Estimated by a model fitted to DFT

Task: estimate the ML-estimated r2SCAN+rVV10 result for tetragonal MoO2(101) on a PtSi(100) substrate.
Answer: work of separation W_sep 2.04 J/m^2

Task: estimate the ML-estimated r2SCAN+rVV10 result for Hf(0001) on a SrS(100) substrate (remark: this method failed a lab check: work of separation).
Answer: work of separation W_sep 1.11 J/m^2

Task: estimate the ML-estimated r2SCAN+rVV10 result for Pmn21 AgCu2PS4(010) on P63mc MgTe(10-10).
Answer: work of separation W_sep 0.46 J/m^2

Task: estimate the ML-estimated r2SCAN+rVV10 result for Pd4Se(001) on a GeAsSe(001) substrate (remark: this method failed a lab check: work of separation).
Answer: work of separation W_sep 1.66 J/m^2

Q: What does ML-estimated r2SCAN+rVV10 give for CdP2(100) on an Y3TaO7(010) substrate?
A: The work of separation W_sep is 0.69 J/m^2.

Task: estimate the ML-estimated r2SCAN+rVV10 result for TaP(001) on a RbCaF3(100) substrate (remark: this method failed a lab check: work of separation).
Answer: work of separation W_sep 1.05 J/m^2

Task: estimate the ML-estimated r2SCAN+rVV10 result for WP2(010) on a Nb2Se3(10-1) substrate.
Answer: work of separation W_sep 0.51 J/m^2

Q: What does ML-estimated r2SCAN+rVV10 give for TaSb2(001) on a Ti(10-10) substrate?
A: The work of separation W_sep is 3.73 J/m^2.

Task: estimate the ML-estimated r2SCAN+rVV10 result for Pd3S(001) on an InF3(10-14) substrate (remark: this method failed a lab check: work of separation).
Answer: work of separation W_sep 1.15 J/m^2

Q: What does ML-estimated r2SCAN+rVV10 give for Pm-3m MgAg(100) on P63/m LaBr3(11-20) (remark: this method failed a lab check: work of separation)?
A: The work of separation W_sep is 0.43 J/m^2.

Task: estimate the ML-estimated r2SCAN+rVV10 result for RuO2(101) on a MgAu(110) substrate.
Answer: work of separation W_sep 2.26 J/m^2

Task: estimate the ML-estimated r2SCAN+rVV10 result for Tb(0001) on an YZn(110) substrate.
Answer: work of separation W_sep 2.28 J/m^2

Q: What does ML-estimated r2SCAN+rVV10 give for Tm(0001) on a Cr3Si(100) substrate?
A: The work of separation W_sep is 3.69 J/m^2.

Task: estimate the ML-estimated r2SCAN+rVV10 result for Fm-3m DyH2(111) on Pm-3n Nb3Te(111).
Answer: work of separation W_sep 2.24 J/m^2

Q: What does ML-estimated r2SCAN+rVV10 give for Ti5Se4(100) on an AlSb(110) substrate (remark: this method failed a lab check: work of separation)?
A: The work of separation W_sep is 0.44 J/m^2.

Q: What does ML-estimated r2SCAN+rVV10 give for Fm-3m Cu(111) on Pm-3m TbZn(100)?
A: The work of separation W_sep is 3.02 J/m^2.

Task: estimate the ML-estimated r2SCAN+rVV10 result for TmAu(110) on a TaB2(10-11) substrate.
Answer: work of separation W_sep 2.7 J/m^2

Q: What does ML-estimated r2SCAN+rVV10 give for Cu(100) on a Na3P(0001) substrate (remark: this method failed a lab check: work of separation)?
A: The work of separation W_sep is 1.13 J/m^2.

Q: What does ML-estimated r2SCAN+rVV10 give for NiF2(100) on a TiO2(100) [P42/mnm] substrate?
A: The work of separation W_sep is 2.18 J/m^2.

Q: What does ML-estimated r2SCAN+rVV10 give for Pnma Ba3GeO(010) on C2/c CaAl4O7(110)?
A: The work of separation W_sep is 1.89 J/m^2.

Q: What does ML-estimated r2SCAN+rVV10 give for Si3Ge(112) [diamond structure (110)] on a rhombohedral LaAlO3(11-20) substrate?
A: The work of separation W_sep is 1.85 J/m^2.

Q: What does ML-estimated r2SCAN+rVV10 give for Ti2O(10-10) on a 4H SiC(10-10) substrate (remark: this method failed a lab check: work of separation)?
A: The work of separation W_sep is 4.85 J/m^2.

Q: What does ML-estimated r2SCAN+rVV10 give for Rb2S(110) on a cubic ZnS(110) substrate?
A: The work of separation W_sep is 0.68 J/m^2.

Q: What does ML-estimated r2SCAN+rVV10 give for Pmmn Ag3Sn(100) on Fm-3m Pt(100)?
A: The work of separation W_sep is 3.25 J/m^2.

Task: estimate the ML-estimated r2SCAN+rVV10 result for LaZn(110) on a NaN3(01-12) substrate (remark: this method failed a lab check: work of separation).
Answer: work of separation W_sep 0.82 J/m^2

Task: estimate the ML-estimated r2SCAN+rVV10 result for P63/mmc Hf(0001) on Fm-3m PbS(111) (remark: this method failed a lab check: work of separation).
Answer: work of separation W_sep 2.75 J/m^2

Task: estimate the ML-estimated r2SCAN+rVV10 result for Li(110)/Sc2O3(110) (bixbyite structure) (remark: this method failed a lab check: a work of adhesion's change between two substrates).
Answer: work of separation W_sep 1.22 J/m^2

Task: estimate the ML-estimated r2SCAN+rVV10 result for Li(110)/NiSi2(110) (fluorite structure) (remark: this method has passed no lab check, and failed one on pairs that react).
Answer: work of separation W_sep 2.03 J/m^2

Q: What does ML-estimated r2SCAN+rVV10 give for Pb(001) on Mo2N(001) (anti-anatase structure) (remark: this method has passed no lab check, and failed one on pairs that react)?
A: The work of separation W_sep is 1.7 J/m^2.

Q: What does ML-estimated r2SCAN+rVV10 give for R-3m PdCoO2(01-15) on R-3m Ca2PI(0001) (remark: this method failed a lab check: work of separation)?
A: The work of separation W_sep is 0.69 J/m^2.

Task: estimate the ML-estimated r2SCAN+rVV10 result for Ba2TiO4(010) on an AlGaN2(010) [wurtzite (10-10)] substrate.
Answer: work of separation W_sep 1.15 J/m^2

Q: What does ML-estimated r2SCAN+rVV10 give for CoGe2(110) on a HoMg(110) substrate?
A: The work of separation W_sep is 2.98 J/m^2.